None of the values below was calculated or measured; each is a machine-learned estimate of what the named method would yield. Some random noise has been added.

For the dopant segregation energy of the Pt_i defect located at the Si (100)/ZrGe2 boundary (remark: an idealized interface), estimated r2SCAN meta-GGA yields -2.18 eV.
We report the estimated HSE06 hybrid DFT binding energy (positive if they attract) (between neutral defects) for a molybdenum–tantalum defect pair (Mo(i)–Ta(Cu)) in cuprite Cu2O as 1.4 eV.
Estimated r2SCAN meta-GGA best-site segregation energy for one Sc atom in an interstitial position at the interface of Na (bcc) on Ge (111) (remark: an idealized interface): -1.10 eV.
For the relaxed interfacial work of separation for Al (001)/rock salt-type VN (001) with an amount of H equivalent to 0.80 ML between film and substrate (remark: this method has passed no lab check, and failed one on pairs that react), the estimated r2SCAN+rVV10 value is about 1.0 J/m^2.
With the estimated r2SCAN meta-GGA functional, the segregation energy (minimum dopant energy over interface sites minus its energy within the semiconductor) for an interstitial W atom at the Si (110) face beneath a layer of Ta (remark: an idealized interface) works out to -3.49 eV.
Applied to one Pd atom in an interstitial position at the NiGa/Ge (100) interface (remark: an idealized interface), estimated r2SCAN meta-GGA gives the bulk-to-interface transfer energy (dopant energy at the best interface site minus that in the semiconductor) as -1.28 eV.
For an interface holding 2.5 atoms/nm² of Zr between V (110) and bixbyite-type Y2O3 (110) (remark: this method failed a lab check: a work of adhesion's change between two substrates), the work of separation (relaxed separated slabs minus the joined interface, per unit area, with the impurity on its preferred side) expected from estimated r2SCAN+rVV10 is about 2.1 J/m^2.
As for the Be (0001)/aluminium diboride-type YB2 (10-11) junction incorporating 1/4 ML of H (remark: not checked against measurements), the relaxed film-substrate work of separation with estimated r2SCAN meta-GGA comes out at 0.7 J/m^2.
Result for the C49-TiSi2/SiGe (100) heterointerface hosting a single S atom replacing Si (remark: an idealized interface), estimated r2SCAN meta-GGA level, segregation energy: about -3.6 eV.
Applied to LaGe on Si (110) with the Zr interstitial at the interface (remark: an idealized interface), estimated r2SCAN meta-GGA gives the interface segregation energy (referenced to the dopant inside the semiconductor, negative if the best interface site attracts it) as about -2.51 eV.
With exchange and correlation described by estimated r2SCAN meta-GGA, the dopant segregation energy (positive if the dopant prefers the semiconductor interior to every interface site) for an interstitial Mo atom where Rh2Si (Co2Si type) meets Si (111) (remark: an idealized interface) is -2.3 eV.
Based on estimated HSE06 hybrid DFT, the pairing energy (neutral defects, positive = bound) for the C_i–Mn_Ga pair in monoclinic Ga2O3 is estimated at 1.6 eV.
In the estimated r2SCAN meta-GGA description of a substitutional Ge atom at the interface of Si (100) with an overlayer of a-Al2Mg2O5 (remark: an idealized interface; a learned potential made the glass), the bulk-to-interface segregation energy is 0.02 eV.
The estimated HSE06 hybrid DFT functional places the binding energy of the added interstitial for the complex formed when a single Pt interstitial joins a complex of one vacancy and four Be on adjoining lattice sites in diamond cubic Si (Fd-3m) (remark: all defects neutral) at 3.1 eV.
What does estimated r2SCAN+rVV10 give for the work of separation of the Fe (110)/Pd-terminated delafossite-type PdCoO2 (0001) stack with 2/3 ML of F between the layers (remark: this method has passed no lab check, and failed one on pairs that react)? about 1.8 J/m^2.
Going by estimated r2SCAN meta-GGA, the interfacial work of separation (both surfaces relaxed, impurity retained by the one that binds it more strongly) for the Al (111)/Zr-terminated aluminium diboride-type ZrB2 (0001) junction incorporating S impurities at 1.3e15 cm⁻² (remark: not checked against measurements) should be 1.73 J/m^2.
